Approximate values from a learned model (not calculations):

We ran ML-r2SCAN+rVV10 on a dilute Si impurity in P [Cmce, #64] and found that its solution energy E_sol (elemental solute reference) is 0.72 eV.

When antisite Zn on the Mg sublattice in MgZn2CdTe4 [P1, #1] (Δμ at the growth limit of lowest defect ΔHf) is calculated with ML-r2SCAN+rVV10 with HSE06 band edges (remark: further charges may be stable), the defect formation energy at mid-gap is -0.01 eV.

We ran ML-r2SCAN with hybrid band edges on Ga2AsSb with an amorphous Al0.7Ga0.3O1.5 overlayer (remark: a learned potential made the glass; this method failed a lab check) and found that its conduction band offset Ec(insulator) − Ec(semiconductor) is 1.64 eV.

When Zr3VZn6Cu2 [P31m, #157] is calculated with ML-DFT (r2SCAN), the formation energy per atom is -0.24 eV/atom.

When Ca7CuPd7F45 [Pm, #6] is calculated with ML-r2SCAN+U and HSE06, the optical permittivity ε_opt is 2.57.

When BaGeO2(OH)2 [Cc, #9] is calculated with ML-DFT (r2SCAN), the electron effective mass is 0.45 mₑ.

We ran ML-r2SCAN with hybrid band edges on InAs with an amorphous Zr0.9Sr0.1O1.9 overlayer (remark: a learned potential made the glass; this method failed a lab check) and found that its conduction band offset Ec(insulator) − Ec(semiconductor) is 3.00 eV.

We ran ML-r2SCAN+rVV10 on amorphous Na50Al29Cu21 oxide (remark: a learned potential made the glass) and found that its ΔEf is -2.28 eV/atom.